compound & symmetry & method & R(650 nm) [%] \\
\hline
BaSrNiGa & R3m & ML-r²SCAN+rVV10 & 58.3 \\
Fe₇Ti & I4/mmm & ML-r2SCAN & 56.7 \\
RuAlMgSr & P4 & ML-r2SCAN & 49.7 \\
SrAg3Sn & I4mm & ML-r2SCAN & 61.8 \\
SrCa9In10Ga8 & I4/mmm & ML-r2SCAN & 63.2 \\
CoY₃Ca₆Te₃O₉ & P3̄m1 & ML-r2SCAN & 13.3 \\
Ir₇Tb₄Ge₆ & Im3̄m & ML-r2SCAN & 49.2 \\
Ag₃ZrMg₄ & P4/mmm & ML-r2SCAN & 67.8 \\
Sn₂TeAt & R3̄m & ML-r²SCAN+rVV10 & 71.3 \\
Eu3Rh3Ga8 & Immm & ML-r2SCAN & 54.1 \\
Ta2FePd6 & C2/m & ML-r2SCAN & 55.9 \\
Sn₄IrNi₃ & Pm & ML-r2SCAN & 55.7 \\
AlVMo₂C & P4/mmm & ML-r2SCAN & 54.3 \\
ScMg2Zn9 & P6/mmm & ML-r2SCAN & 69.0 \\
NiWTa₃Si & Cmm2 & ML-r2SCAN & 56.3 \\
InGa₄Au₃La₂ & P4̄m2 & ML-r2SCAN & 54.4 \\
Sc₁₂Si₃GeN₄ & P4/mbm & ML-r2SCAN & 41.4 \\
Cd₂Ga₉Sr & P4/mbm & ML-r2SCAN & 74.0 \\
Co4Ni5Ag5SnPt7 & P4mm & ML-r2SCAN & 67.8 \\
Co₂Sc₂Sm₂O & I4/mmm & ML-r2SCAN & 51.0 \\
Al₃Hf₆Sc₂Y & P4/mmm & ML-r2SCAN & 60.0 \\
In₄Pd₂PrCa & Amm2 & ML-r2SCAN & 54.3 \\
BiIn₅Mg₆ & Immm & ML-r2SCAN & 76.3 \\
Ga₆AlMg₁₂ & R3̄ & ML-r2SCAN & 84.3 \\